Estimated by a model fitted to DFT

Task: estimate the ML-predicted r2SCAN+rVV10 result for LaRu$_2$(111) (Fd-3m) on NbRh$_3$(100) (Pm-3m).
Answer: ideal work of separation (W$_{sep}$) 3.28 J/m²

Q: What does ML-predicted r2SCAN+rVV10 give for Fe(110) (Im-3m) on La$_2$O$_3$(110) (Ia-3) (remark: this method failed a lab check: work of separation)?
A: The ideal work of separation (W$_{sep}$) is 0.83 J/m².

Q: What does ML-predicted r2SCAN+rVV10 give for P-3m1 MgBe2N2(0001) on C2/m MgV2O6(10-1)?
A: The ideal work of separation (W$_{sep}$) is 0.74 J/m².

Q: What does ML-predicted r2SCAN+rVV10 give for Mo$_2$N(001) (I4$_1$/amd) on SrTiN$_2$(001) (P4/nmm) (remark: this method failed a lab check: work of separation)?
A: The ideal work of separation (W$_{sep}$) is 1.23 J/m².

Task: estimate the ML-predicted r2SCAN+rVV10 result for MoP(10-11) (P-6m2) on Pb$_2$ZrTiO$_6$(110) (I4mm) [perovskite (100)] (remark: this method failed a lab check: work of separation).
Answer: ideal work of separation (W$_{sep}$) 1.83 J/m²

Q: What does ML-predicted r2SCAN+rVV10 give for Tl(0001) (P6$_3$/mmc) on MgAg(111) (Pm-3m)?
A: The ideal work of separation (W$_{sep}$) is 1.35 J/m².

Task: estimate the ML-predicted r2SCAN+rVV10 result for CrO$_2$(101) (P4$_2$/mnm) on KErTe$_2$(0001) (R-3m) (remark: this method failed a lab check: work of separation).
Answer: ideal work of separation (W$_{sep}$) 0.62 J/m²

Task: estimate the ML-predicted r2SCAN+rVV10 result for Yb(100) (Fm-3m) on MgCu$_2$(100) (Fd-3m).
Answer: ideal work of separation (W$_{sep}$) 2.09 J/m²